Values estimated by a neural network for possibly hypothetical materials (not first-principles results).

Y-Fe-Cd compound YFe2Cd in Fm-3m, no. 225 by ML-DFT (r2SCAN) => bulk modulus 82 GPa